crystal & symmetry & system & functional & remark & result \\
\hline
Fd$\bar{3}$m Si(111)/Pnma BaCO$_{3}$(100) & - & - & ML-r2SCAN+rVV10 & this method failed a lab check & work of separation 1.06 J/m² \\
film of a-In$_{2}$O$_{3}$ on 4H-SiC & - & - & ML-r2SCAN with hybrid band edges & a learned potential made the glass; this method failed a lab check & electron barrier -1.85 eV \\
cadmium hydroxide bromide & P$\bar{3}$m1 & at 300 K & ML-r²SCAN & - & isotopically pure lattice thermal conductivity 2.71 W/(m K) \\
Zn2Sn2SbP3 & C2 & (20-1) surface, from the bulk band edges & ML-r2SCAN+rVV10 & - & ionization energy 4.86 eV \\
melt-quenched amorphous Al$_{0.47}$Si$_{0.32}$Ta$_{0.21}$O$_{1.87}$ & - & - & an ML model of a learned potential & - & density 3.69 g/cm³ \\
Ca5Sb3S & P63/mcm & Sb and Ca on each other's sites, charge: 0 & ML-r²SCAN & - & energy to exchange two nearby atoms 4.22 eV \\
(10$\bar{1}$)-oriented CaNiFe$_{2}$ surface & P$\bar{1}$ & - & ML-r²SCAN & - & work function 3.05 eV \\
CdIn4P4Se & R3m & Mn on In's site, in the growth that favours it most & ML-r2SCAN+rVV10 with HSE06 band edges & further charges may be stable & formation energy with Fermi level in mid gap 0.86 eV \\
Fm-3m Pt(100) on C2/m Ca3V2O8(201) & - & - & ML-r2SCAN+rVV10 with HSE06 band edges & this method failed a lab check & electron barrier 1.68 eV \\
RaSr4Th4BeZn2O16 & P1 & - & ML-r2SCANh & - & predicted band gap 4.55 eV \\
(101)-oriented RbSc$_{3}$O$_{5}$ surface & Cmcm & - & ML-r²SCAN & - & ionization energy 4.87 eV \\
PrGeBO$_{5}$ & P3$_{1}$ & - & ML-r²SCAN & - & energy of formation -2.74 eV/atom \\
Be$_{2}$Si$_{4}$C$_{5}$ & P4$_{2}$/nmc & silicon-site lithium & ML-HSE & further charges may be stable & transition level above valence band (0/-1) 0.42 eV \\
film of W$_{3}$La on a-Al$_{2}$O$_{3}$, with 2 O/nm² at the interface & - & - & ML-r²SCAN & a learned potential made the glass; this method failed a lab check & effective work function 3.37 eV \\
C2/c LaNbO$_{4}$(110)/Imma Zn$_{2}$SnO$_{4}$(010) [spinel (110)] heterostructure, coincidence cell 3 & - & - & ML-r2SCAN+rVV10 with HSE06 band edges & - & valence offset (film less substrate) -0.57 eV \\
Si2Se3 & R-3m & (0001) surface & ML-r²SCAN & - & adsorption energy of N by r2SCAN 1.84 eV \\
ScLu$_{3}$S$_{6}$ & P3$_{1}$21 & - & ML-r2SCAN and PBEsol & - & static permittivity 16.0 \\
Si$_{0.53125}$Ge$_{0.46875}$/Si$_{0.96875}$Ge$_{0.03125}$ heterostructure on Ge(001) & - & - & ML-HSE06 with spin–orbit coupling & this method failed a lab check & electron barrier from the first layer into the second -0.38 eV \\
melt-quenched amorphous Ga$_{0.13}$Ge$_{0.24}$Sb$_{0.06}$Te$_{0.3}$S$_{0.27}$ & - & - & ML-HSE & a learned potential made the glass & predicted gap without tail states 1.71 eV \\
Be$_{2}$GeSiP$_{4}$ & I$\bar{4}$ & at 300 K & ML-r²SCAN & - & isotopically pure lattice thermal conductivity 81 W/(m K) \\
Cd3Sr on amorphous HfO2 with 7 O/nm² between them & - & - & ML-r²SCAN & a learned potential made the glass; this method failed a lab check & effective work function 4.16 eV \\
Ba$_{2}$Tl$_{3}$B$_{3}$Pd$_{3}$O$_{14}$ & P$\bar{1}$ & oxygen-site cobalt & ML-HSE & further charges may be stable & transition level above valence band (0/-1) 1.81 eV \\
In3Ni3MoSe6 & Pa-3 & - & ML-r²SCAN & - & predicted band gap 0.00 eV \\
Sr(111) on WB(110) & - & - & ML-r2SCAN+rVV10 & this method failed a lab check & work of separation 2.10 J/m² \\